ML-r²SCAN predicts that a (0001)-oriented surface of C2 Hf1 Nb2 (space group #164) has an E_vac − EF of 4.70 eV.
ML-r2SCAN with HSE06 band edges gives a Fe_Ga center in ordered Ga0.25Al0.75N (space group #6) (remark: further charges may be stable) an E(+/0) - E_VBM of 0.80 eV.
ML-r²SCAN gives a (1 3 1)-oriented surface of Ba1 In3 (space group #63) a surface energy of 0.53 J m-2.
ML-HSE predicts that Ir1 Nb1 Os1 P1 Si2 (space group #31) has an estimated energy gap of 0.00 eV.
ML-r2SCAN+U predicts that F6 Ni1 Ra2 (space group #139) (at T = 300 K) has a monoisotopic lattice thermal conductivity of 1.93 W/m-K.
ML-r²SCAN predicts that Ca4Cu2NiSn3Pb4 (space group P3m1) has a bulk modulus B0 of 52 GPa.
ML-r2SCAN+rVV10 predicts that the Na(110)/BaF2(110) interface (remark: this method failed a lab check) has an ideal work of separation (W_sep) of 0.35 J m-2.
ML-r2SCAN+rVV10 with HSE06 band edges gives orthorhombic CaCl2(100) on top of tetragonal SrHBr(001) a hole barrier from the film into the substrate of -1.84 eV.
ML-vdW-DF-cx predicts that a (0 1 0)-oriented surface of Mn2 Nb6 Ta6 Te25 (space group #115) has an E_vac − EF of 4.81 eV.
ML-r2SCAN+rVV10 gives ScSCl (space group Pmmn) a bulk modulus B0 of 31.8 GPa.
ML-r2SCAN+rVV10 gives a (0 0 1)-oriented surface of Cs2 Lu1 S8 Si2 Y1 (space group #5) an ionization potential of 4.03 eV.
ML-r²SCAN gives Al1 Ni3 S6 Te3 Zn3 (space group #129) a shear modulus of 24.5 GPa.
ML-r2SCAN with hybrid band edges predicts that a-Nb0.7Ga0.3S2.2 deposited on Si (remark: a learned potential made the glass; this method failed a lab check) has a conduction-band offset ΔEc (insulator relative to the semiconductor) of 0.85 eV.
ML-HSE predicts that amorphous Ta0.69Si0.22Y0.09O1.15N0.767 (remark: a learned potential made the glass) has an estimated electronic gap counting tail states of 3.26 eV.
ML-r2SCAN+rVV10 predicts that tetragonal ZnF2(101)/hexagonal WC(10-11) (remark: this method failed a lab check) has a separation work of 2.03 J m-2.
ML-HSE gives a (1 1 0)-oriented surface of Cs2 Hg1 O2 (space group #139) (from the bulk band edges) an ionization potential of 4.59 eV.